ML estimates for real and hypothetical materials (not simulated directly):

InNaTe$_{2}$ (I$\bar{4}$2d), $\mathrm{Vac_{In}}$
functional: ML-r2SCAN with HSE06 band edges
remark: further charges may be stable
(0/-) CTL above the VBM: 0.84 eV

Ga$_{0.9375}$In$_{0.0625}$As/Ga$_{0.75}$Al$_{0.25}$As interface grown on GaAs(110)
functional: ML-HSE06 + SOC
remark: this method failed a lab check
conduction band offset of the second layer with respect to the first layer: 0.25 eV

CrMn5Co2 (C2)
functional: ML-r2SCAN meta-GGA
plasma energy: 2.35 eV

chalcopyrite magnesium germanium phosphide(110)
functional: ML-r2SCAN+rVV10
E$_{vac}$ − E$_{VBM}$: 5.67 eV

MgCuZn3 (Cmcm)
functional: ML-r2SCAN, quasi-harmonic to first order
direction-averaged linear expansion coefficient α$_{L}$(300 K) computed with the r2SCAN functional: 20.3 ppm/°C

C15H12ClN5O (P21)
functional: ML-r2SCAN+rVV10
estimated bandgap energy: 3.00 eV

RbHf2Sb3O12 (R-3c)
functional: ML-r2SCAN meta-GGA
ΔE$_{f}$: -2.29 eV per atom

In2Sn2Te2SO (P-1)
functional: ML-r2SCAN+rVV10
ΔE$_{f}$: -0.61 eV per atom

non-crystalline Al$_{0.68}$Zr$_{0.26}$La$_{0.06}$O$_{1.63}$
functional: ML-r2SCAN+rVV10
remark: a learned potential made the glass
formation energy: -3.39 eV per atom

Ir8C8I (#12), (001) surface
functional: ML-RPBE
E$_{ads}$(H) from RPBE: -0.34 eV

Ag$_{4}$NaS$_{4}$ (P$\bar{3}$m1)
functional: ML-r2SCAN meta-GGA
intrinsic resistivity at 300 K: 48 μΩ-cm

Cu$_{4}$DyNa (F$\bar{4}$3m)
functional: ML-GGA-PBEsol
rigidity modulus: 36.0 GPa